Approximate values: calculated results with some random noise added.

The entry for a MoxW1−xS2 (x = 0.5)/HfS2 heterobilayer (remark: this method failed a lab check: barrier for holes) records the approximate r2SCAN+rVV10 with HSE06 band edges hole barrier from the lower sheet into the upper as about -1.09 eV.
Approximate r2SCAN+rVV10 with HSE06 band edges | a TiNBr/Bi2Te2S heterobilayer (remark: unreliable, as it has next to no gap; this method failed a lab check: barrier for holes) | hole barrier from the lower sheet into the upper | 0.69 eV
As for BN on LaOBr (remark: this method failed a lab check: barrier for holes), the hole barrier from the lower sheet into the upper with approximate r2SCAN+rVV10 with HSE06 band edges comes out at about -1.26 eV.
For GaGeTe on WSi2N4 (remark: this method failed a lab check: barrier for holes), the hole barrier from the lower sheet into the upper expected from approximate r2SCAN+rVV10 with HSE06 band edges is -0.11 eV.
With exchange and correlation described by approximate r2SCAN+rVV10 with HSE06 band edges, the hole barrier from the lower sheet into the upper for HfSe2 on BiTeI (remark: this method failed a lab check: barrier for holes) is about 0.3 eV.
The approximate r2SCAN+rVV10 with HSE06 band edges number for the hole barrier from the lower sheet into the upper of a Sb2Te2Se/ZrNBr heterobilayer (remark: this method failed a lab check: barrier for holes) is about -1.2 eV.
For a BiTeBr/WSeS heterobilayer (remark: this method failed a lab check: barrier for holes), the hole barrier from the lower sheet into the upper at the approximate r2SCAN+rVV10 with HSE06 band edges level of theory is 0.95 eV.
The approximate r2SCAN+rVV10 with HSE06 band edges functional places the hole barrier from the lower sheet into the upper for a PtTeSe/MoxW1−xS2 (x = 0.25) heterobilayer (remark: this method failed a lab check: barrier for holes) at -0.57 eV.
Evaluating the hole barrier from the lower sheet into the upper for a CaI2/SnS heterobilayer (remark: this method failed a lab check: barrier for holes) with approximate r2SCAN+rVV10 with HSE06 band edges gives about 2.37 eV.
Within approximate r2SCAN+rVV10 with HSE06 band edges, the hole barrier from the lower sheet into the upper for a PtSe2/SnSe2 heterobilayer (remark: this method failed a lab check: barrier for holes) comes to about -0.9 eV.
Method: approximate r2SCAN+rVV10 with HSE06 band edges; property: hole barrier from the lower sheet into the upper; structure: a BN/HfS2 heterobilayer (remark: this method failed a lab check: barrier for holes); value: about -0.3 eV.
If you need the hole barrier from the lower sheet into the upper for WTe2 on WSeS (remark: this method failed a lab check: barrier for holes), approximate r2SCAN+rVV10 with HSE06 band edges gives -0.74 eV.
Modelling Mg(OH)2 on ZrSSe (remark: unreliable, as it has next to no gap; this method failed a lab check: barrier for holes) with approximate r2SCAN+rVV10 with HSE06 band edges, one finds that the hole barrier from the lower sheet into the upper is about -0.63 eV.
Approximate r2SCAN+rVV10 with HSE06 band edges predicts the hole barrier from the lower sheet into the upper for a MgAl2Se4/HfNI heterobilayer (remark: this method failed a lab check: barrier for holes) to be about 0.54 eV.
As for a GeI2/BiTeBr heterobilayer (remark: this method failed a lab check: barrier for holes), the hole barrier from the lower sheet into the upper with approximate r2SCAN+rVV10 with HSE06 band edges comes out at about -0.6 eV.
Next is MoSeS on MoSe2 (remark: this method failed a lab check: barrier for holes), where approximate r2SCAN+rVV10 with HSE06 band edges puts the hole barrier from the lower sheet into the upper at about 0.77 eV.
With the approximate r2SCAN+rVV10 with HSE06 band edges functional, the hole barrier from the lower sheet into the upper for Mo0.25W0.75S2 on SnS (remark: this method failed a lab check: barrier for holes) works out to 0.50 eV.
Note on an InSe/ZrNCl heterobilayer (remark: this method failed a lab check: barrier for holes): hole barrier from the lower sheet into the upper with approximate r2SCAN+rVV10 with HSE06 band edges is about -0.7 eV.
